Estimates, from a fitted model

# ML-estimated Poisson's ratio; ML-estimated formation enthalpy [eV/atom]; ML-estimated thermal conductivity κ [W/(m K)]
SmCo₁₀Lu₂: 0.33, -0.21, 12
CdBi: 0.34, 0.01, 10
GePt₅: 0.39, -0.19, 10
Si₀.₉₄Ge₀.₀₆O₀.₉₁: 0.23, -2.04, 7.5
Cu₂Ga₀.₄Cd₀.₆S₃: 0.35, -0.47, 2.2
MnSi₂: 0.20, -0.28, 10
Cd₁.₆₉₈Mn₁.₁₃₂O₄: 0.33, -1.61, 2.3
Na₀.₇₅Ag₀.₂₅F: 0.30, -2.50, 2.9
TiNbTaSi₃: 0.23, -0.68, 19
Hf₀.₁₉₀₅Nb₀.₅₇₁₅B₂: 0.18, -0.72, 54
H₂Mn₀.₁O₂Zn₀.₉: 0.33, -1.35, 4.0
Ta₃Ti₂C₂O₃: 0.27, -1.85, 14
Y₃Fe₅S₁₂: 0.30, -1.23, 2.9
NaMgKTe₂: 0.30, -1.14, 1.0
Ti₂.₃Hf₀.₇InCN: 0.23, -1.13, 16
Cr3Si2: 0.18, -0.31, 5.8
La2.91Ho0.09NbO7: 0.27, -3.60, 1.0
Gd3NbO7: 0.27, -3.59, 1.0
Ta₂MgC: 0.25, -0.46, 33
MnAl2: 0.19, -0.22, 19
TmVMo: 0.34, -0.03, 13
ZrTiGeN: 0.26, -1.32, 24
PdAl₃: 0.28, -0.52, 43
InBr₂Cl₅: 0.28, -0.72, 0.9
HNO₃: 0.28, -0.43, 2.1
Ca2NbN3: 0.28, -1.35, 5.0
Sm₂Fe₂Ge₃O₁₁: 0.32, -2.40, 2.6
MgCa2: 0.26, -0.10, 66
ZrCrCo: 0.34, -0.21, 11
Hf₂Cr₃C₄N: 0.25, -0.58, 15
C₁.₀₀₇Mo₀.₇₅W₀.₂₅: 0.21, -0.23, 90
Ag₂Se₀.₈₉S₀.₁₁: 0.41, -0.12, 0.25